Estimates from a network trained on simulations for real and hypothetical materials (not calculations).

We ran ML-r²SCAN with HSE06 band edges on the interface between RhO$_{2}$ and Cd$_{2}$SeTe(001) (remark: this method failed a lab check) and found that its hole barrier is 0.49 eV.

When the interface between Mo$_{3}$Ge and β-Ga$_{2}$O$_{3}$(001) is calculated with ML-r²SCAN with HSE06 band edges (remark: this method failed a lab check), the hole barrier is 3.68 eV.

When the interface between HfMo$_{2}$ and 3C-SiC(100) is calculated with ML-r²SCAN with HSE06 band edges (remark: this method failed a lab check), the hole barrier is 1.78 eV.

When the interface between PtSn$_{4}$ and c-BN(001) is calculated with ML-r²SCAN with HSE06 band edges (remark: this method failed a lab check), the hole barrier is 2.70 eV.

When the interface between Nb$_{5}$Sb$_{4}$ and InGaAs$_{2}$(110) is calculated with ML-r²SCAN with HSE06 band edges (remark: this method failed a lab check), the hole barrier is 0.52 eV.

We ran ML-r²SCAN with HSE06 band edges on Ti2AlN on diamond(001) (remark: this method failed a lab check) and found that its hole barrier is 1.34 eV.

We ran ML-r²SCAN with HSE06 band edges on the interface between Mo$_{2}$B and AlGaN$_{2}$(0001) (remark: this method failed a lab check) and found that its hole barrier is 2.67 eV.

We ran ML-r²SCAN with HSE06 band edges on the interface between Sc$_{3}$RuC$_{4}$ and GaAs(110) (remark: this method failed a lab check) and found that its hole barrier is 0.79 eV.

We ran ML-r²SCAN with HSE06 band edges on the interface between Au$_{2}$Ga and CdSe(10-10) (remark: this method failed a lab check) and found that its hole barrier is 1.32 eV.

When ZrRu2 on Cd2SeTe(001) is calculated with ML-r²SCAN with HSE06 band edges (remark: this method failed a lab check), the hole barrier is 1.15 eV.

We ran ML-r²SCAN with HSE06 band edges on the interface between MoNi$_{4}$ and AlN(000-1) (remark: this method failed a lab check) and found that its hole barrier is 2.62 eV.

We ran ML-r²SCAN with HSE06 band edges on the interface between ZrNi$_{2}$Ga and diamond(111) (remark: this method failed a lab check) and found that its hole barrier is 1.23 eV.

We ran ML-r²SCAN with HSE06 band edges on the interface between Ni$_{2}$B and AlGaN$_{2}$(10-10) (remark: this method failed a lab check) and found that its hole barrier is 2.42 eV.

When RhSb on Ge(110) is calculated with ML-r²SCAN with HSE06 band edges (remark: this method failed a lab check), the hole barrier is 0.00 eV.

We ran ML-r²SCAN with HSE06 band edges on ZrBi on Cd2SeTe(110) (remark: this method failed a lab check) and found that its hole barrier is 1.29 eV.

We ran ML-r²SCAN with HSE06 band edges on the interface between RuZn$_{3}$ and Ge(100) (remark: this method failed a lab check) and found that its hole barrier is 0.05 eV.

We ran ML-r²SCAN with HSE06 band edges on ErPt2 on β-Ga2O3(100) (remark: this method failed a lab check; 4f levels left out) and found that its hole barrier is 4.02 eV.

When the interface between LaS and CdSe(0001) is calculated with ML-r²SCAN with HSE06 band edges (remark: this method failed a lab check), the hole barrier is 1.82 eV.

We ran ML-r²SCAN with HSE06 band edges on PdSn3 on Si(111) (remark: this method failed a lab check) and found that its hole barrier is 0.43 eV.

We ran ML-r²SCAN with HSE06 band edges on VP4 on 4H-SiC(0001) (remark: this method failed a lab check) and found that its hole barrier is 2.25 eV.

We ran ML-r²SCAN with HSE06 band edges on TaNi2Ga on SiGe(001) (remark: this method failed a lab check) and found that its hole barrier is 0.40 eV.

When the interface between RhSn and InAs(100) is calculated with ML-r²SCAN with HSE06 band edges (remark: this method failed a lab check), the hole barrier is 0.59 eV.

When the interface between ScPd$_{3}$ and CdZnTe$_{2}$(001) is calculated with ML-r²SCAN with HSE06 band edges (remark: this method failed a lab check), the hole barrier is 0.85 eV.

When the interface between HfNi$_{2}$Ga and AlN(000-1) is calculated with ML-r²SCAN with HSE06 band edges (remark: this method failed a lab check), the hole barrier is 3.31 eV.

When the interface between NiBi$_{2}$ and Ge(110) is calculated with ML-r²SCAN with HSE06 band edges (remark: this method failed a lab check), the hole barrier is 0.01 eV.

We ran ML-r²SCAN with HSE06 band edges on the interface between Mo$_{2}$N and GaAs(110) (remark: this method failed a lab check) and found that its hole barrier is 0.65 eV.

When ScZn12 on CdS(0001) is calculated with ML-r²SCAN with HSE06 band edges (remark: this method failed a lab check), the hole barrier is 2.27 eV.

When TiFe on 4H-SiC(0001) is calculated with ML-r²SCAN with HSE06 band edges (remark: this method failed a lab check), the hole barrier is 1.96 eV.

We ran ML-r²SCAN with HSE06 band edges on the interface between Ni$_{3}$Si and AlGaSb$_{2}$(001) (remark: this method failed a lab check) and found that its hole barrier is 0.35 eV.

We ran ML-r²SCAN with HSE06 band edges on the interface between AuZn and ZnO(000-1) (remark: this method failed a lab check) and found that its hole barrier is 2.21 eV.

When the interface between PtIn$_{2}$ and Ga$_{2}$AsSb(001) is calculated with ML-r²SCAN with HSE06 band edges (remark: this method failed a lab check), the hole barrier is 0.19 eV.

When the interface between ReB$_{2}$ and c-BN(001) is calculated with ML-r²SCAN with HSE06 band edges (remark: this method failed a lab check), the hole barrier is 2.96 eV.